Values estimated by a neural network for materials that may not exist.

| crystal | space group | system | theory | remark | result |
|---|---|---|---|---|---|
| Ag2CuO4 | P2_1/c, #14 | - | ML-r2SCAN+U | - | predicted energy band gap 0.43 eV |
| Cs2BaU3O12 | P-1, #2 | - | ML-r²SCAN | - | predicted energy band gap 1.44 eV |
| amorphous Ge0.49Al0.35Ti0.16O1.82 | - | - | ML-r²SCAN | a learned potential made the glass | predicted bandgap energy with band tails included 3.33 eV |
| amorphous Sb36Te6Ge6S52 | - | - | ML-r2SCAN+D3 | a learned potential made the glass | ΔEf -0.19 eV per atom |
| SrAl4O7 (strontium dialuminate) | C2/c, #15 | Al and Sr on each other's sites, charge: 0 | ML-r²SCAN | - | defect formation energy E_form of a closely spaced antisite pair 5.21 eV |
| amorphous silicon-boron-carbon-nitrogen (78 at.% Si, 7 at.% B, 10 at.% C and 5 at.% N, 2.284 g/cm3) | - | - | ML-r2SCAN+rVV10 | a learned potential made the glass | Young's modulus E 125 GPa |
| amorphous Si0.68P0.2Ta0.12 | - | - | ML-r²SCAN | a learned potential made the glass; the modulus is about 15% above a fully relaxed glass's | Young's modulus E 104 GPa |
| Nd3Gd3InRhC2 | Cccm, #66 | - | ML-r²SCAN | - | intrinsic resistivity at 300 K 125 μΩ cm |
| CsAsO3 | Pnna, #52 | - | ML-r²SCAN | - | elastic shear modulus 9.6 GPa |
| Fe2Te5(1 3 1) slab | C2/m, #12 | - | an ML model of the study of adsorption in HSE06+D4 (starting from r2SCAN+rVV10's structures) | - | HSE06-D4 adsorption energy of CO -0.72 eV |
| Mg4Co2GeO10 | Pn-3m, #224 | - | ML-r²SCAN | - | elastic shear modulus 92 GPa |
| triclinic Na4P4O12·4H2O | - | - | ML-r²SCAN | - | predicted energy band gap 5.98 eV |
| MgZrBr6 | P-31c | (0001) surface | ML-r2SCAN+rVV10 | - | ionization potential (IP) 7.50 eV |
| Ba3P2Te6 | R-3c, #167 | magnesium atom occupying a barium lattice site | ML-DD-RSH-CAM | further charges may be stable | E(0/-1) - E_VBM 1.80 eV |
| SePTe(0 1 1) slab | Pnma, #62 | from the bulk band edges | ML-HSE | - | ionization potential (IP) 5.12 eV |
| a-SiO2/a-HfO2 interface with Dy–Ag oxide interlayer (cation ratio 75:25) | - | - | ML-r²SCAN | a learned potential made the glass; this method failed a lab check; the HfO2 is largely crystalline | Vth shift -0.685 V |